According to ML-r2SCAN, amorphous Fe60Hf29Cr11 (remark: a learned potential made the glass; the modulus is about 15% above a fully relaxed glass's) has a modulus of elasticity in tension of 115 GPa.

At the ML-r2SCAN level, Ru at infinite dilution in fcc elemental gallium shows an impurity solution energy relative to its pure element of -0.64 eV.

According to ML-HSE06, LaY4AlH4S7 in R3 has a predicted band gap of 3.41 eV.

According to ML-r2SCAN, BaNi₂As₄ in #71 has a formation enthalpy of -0.58 eV per atom.

At the ML-r2SCAN level, IrSbS in #61 shows a shear elastic modulus of 94 GPa.

At the ML-r2SCAN with HSE06 band edges level, Mo₃Ge/SiGe(001) (remark: this method failed a lab check) shows an n-SBH of 0.68 eV.

According to an ML model of a dielectric-dependent hybrid with spin–orbit coupling, the LaYO₃–BiIn₀.₅Y₀.₅O₃ heterointerface on a (001) PbZr₀.₇₅Sn₀.₂₅O₃ substrate (remark: this method failed a lab check) has a conduction band offset (second layer relative to the first layer) of -2.37 eV.

At the ML-r2SCAN and r2SCAN+rVV10 level, Ba₂YGaTe₅ in #36 shows a total (electronic + ionic) dielectric constant of 14.0.

At the ML-r2SCAN level, RhPb₂/AlSb(110) shows a specific interface energy γ_i of 0.34 J m⁻².

At the ML-HSE06 with spin–orbit coupling level, the In₀.₅₆₂₅Al₀.₄₃₇₅As₀.₁₂₅P₀.₈₇₅–In₀.₄₃₇₅Al₀.₃₇₅Ga₀.₁₈₇₅As heterointerface on a (001) GaP substrate (remark: this method failed a lab check) shows a valence band offset (first layer relative to the second layer) of -0.56 eV.

According to ML-r2SCAN, Na₃Mg₂Cl₇ in #139 has a bulk modulus K of 32.7 GPa.

According to ML-r2SCAN, MgCaAl₄O₈ in #44 (remark: without LO-TO splitting) has a highest optical phonon frequency at Γ of 904 cm⁻¹.

According to ML-r2SCAN+rVV10 with HSE06 band edges, scandium substituting for magnesium (Sc_Mg) in ordered Mg₀.₂₅Cd₀.₇₅Te in #121 (remark: further charges may be stable) has a (0/1−) acceptor level above the valence band of 2.21 eV.

According to ML-r2SCAN, a MgBe₂P₂(0 0 1) slab in #115 has a *H₂O adsorption energy ΔE from r2SCAN of -0.94 eV.

At the ML-r2SCAN level, BeIn₂SiS₄ in #5 shows a formation enthalpy of -0.71 eV per atom.

According to ML-r2SCAN, Hg₂ZnSb₂ in #123 has a bulk modulus K of 43.8 GPa.